{"formula": "melt-quenched amorphous Al0.61Sc0.28Ta0.11O1.04N0.38", "xc": "ML-r²SCAN", "remark": "a learned potential made the glass", "energy of formation per atom [eV/atom]": -2.67}
{"formula": "melt-quenched amorphous Si0.61Ta0.32Sc0.07O1.94N0.12", "xc": "ML-r²SCAN", "remark": "a learned potential made the glass", "energy of formation per atom [eV/atom]": -2.83}
{"formula": "melt-quenched amorphous S79Ge21", "xc": "ML-r²SCAN+D3", "remark": "a learned potential made the glass", "energy of formation per atom [eV/atom]": -0.14}
{"formula": "melt-quenched amorphous As50Te36S14", "xc": "ML-r²SCAN+D3", "remark": "a learned potential made the glass", "energy of formation per atom [eV/atom]": 0.08}
{"formula": "melt-quenched amorphous SiO2–SrO–Al2O3–La2O3 (67.4 mol% SiO2, 25.7 mol% SrO, 4.3 mol% Al2O3, 2.7 mol% La2O3)", "xc": "ML-r²SCAN", "remark": "a learned potential made the glass", "energy of formation per atom [eV/atom]": -3.10}
{"formula": "melt-quenched amorphous Te77Si10Sb8Ge5", "xc": "ML-r²SCAN+D3", "remark": "a learned potential made the glass", "energy of formation per atom [eV/atom]": 0.06}
{"formula": "melt-quenched amorphous Ga2O3–SrO–Ta2O5 (36.9 mol% Ga2O3, 58.2 mol% SrO, 5 mol% Ta2O5)", "xc": "ML-r²SCAN", "remark": "a learned potential made the glass", "energy of formation per atom [eV/atom]": -2.68}
{"formula": "melt-quenched amorphous Ga2O3-Y2O3 (molar ratio 88:12)", "xc": "ML-r²SCAN", "remark": "a learned potential made the glass", "energy of formation per atom [eV/atom]": -2.40}
{"formula": "melt-quenched amorphous S38As37Ge25", "xc": "ML-r²SCAN+D3", "remark": "a learned potential made the glass", "energy of formation per atom [eV/atom]": -0.08}
{"formula": "melt-quenched amorphous SiO2-La2O3 (molar ratio 98:2)", "xc": "ML-r²SCAN", "remark": "a learned potential made the glass", "energy of formation per atom [eV/atom]": -2.95}
{"formula": "amorphous As81Mg10Al9 oxynitride with 34% N", "xc": "ML-r²SCAN", "remark": "a learned potential made the glass", "energy of formation per atom [eV/atom]": -1.47}
{"formula": "amorphous Ge13Ga9Te60Se18", "xc": "ML-r²SCAN+D3", "remark": "a learned potential made the glass", "energy of formation per atom [eV/atom]": -0.07}
{"formula": "melt-quenched amorphous Sb47S43Si10", "xc": "ML-r²SCAN+D3", "remark": "a learned potential made the glass", "energy of formation per atom [eV/atom]": -0.24}
{"formula": "melt-quenched amorphous Si0.65Al0.22Sc0.13O1.15N0.45", "xc": "ML-r²SCAN", "remark": "a learned potential made the glass", "energy of formation per atom [eV/atom]": -2.46}
{"formula": "melt-quenched amorphous Se60Te26As14", "xc": "ML-r²SCAN+D3", "remark": "a learned potential made the glass", "energy of formation per atom [eV/atom]": 0.05}
{"formula": "melt-quenched amorphous Ta2O5–SrO–SiO2 (36.1 mol% Ta2O5, 55.8 mol% SrO, 8.2 mol% SiO2)", "xc": "ML-r²SCAN", "remark": "a learned potential made the glass", "energy of formation per atom [eV/atom]": -3.12}